## Ir5Ni15Cu2Fe6Ga4 (Fmmm)
ML-r2SCAN results
estimated band gap: 0.00 eV

## Cs8Ba2FeNi6WO18 (C2/m)
ML-r2SCAN+U results
electron effective mass: 24.9 m_e

## Ta(110)/CsF(100) Schottky contact, fit 2
ML-r2SCAN+rVV10 with HSE06 band edges results
remark: this method failed a lab check
electron barrier: 1.01 eV

## rubidium strontium calcium fluoride (Rb4SrCa7F9) (P3m1), (10-10) slab
ML-r2SCAN results
surface energy: 0.27 J/m2

## PtNI bilayer
ML-r2SCAN+rVV10 results
remark: this method failed a lab check
work of separation: 0.302 J/m²

## AlP(111)B on a Ba3V2O8(0001) substrate, fit 2
ML-r2SCAN+rVV10 with HSE06 band edges results
valence offset (film less substrate): 3.28 eV

## SiNiS4 (Pbcm)
ML-r2SCAN+rVV10 results
estimated band gap: 0.55 eV

## R-3m Ti5Al2C3(0001) on P31c Si3N4(10-10)
ML-r2SCAN+rVV10 with HSE06 band edges results
remark: this method failed a lab check
electron barrier: 3.51 eV

## lanthanum dysprosium oxide (La3Dy13O24) (C2)
ML-r2SCAN results
remark: without LO-TO splitting
highest zone-center phonon: 588 cm-1

## Rb2TeCl6(110) on a cubic HfO2(110) substrate
ML-r2SCAN+rVV10 with HSE06 band edges results
valence offset (film less substrate): -0.17 eV

## Sb2H10AlB5N2O10 (Pc)
ML-r2SCAN+rVV10 results
shear modulus: 17.9 GPa

## LaBiHf2O7 (Cmc21)
ML-r2SCAN0 results
remark: without LO-TO splitting
highest zone-center phonon: 797 cm-1

## CaS(100) on WTe2(001)
ML-r2SCAN+rVV10 results
remark: this method failed a lab check
work of separation: 0.33 J/m²

## a-Al30.9Ba11.4O57.7
ML-r2SCAN results
remark: a learned potential made the glass
static dielectric constant: 10.1

## Li(110) on orthorhombic BaTiO3(010)
ML-r2SCAN+rVV10 results
remark: this method failed a lab check
work of separation: 1.76 J/m²

## nickel tantalum germanide (Ni2TaGe) (Fm-3m)
ML-r2SCAN results
shear modulus: 32.0 GPa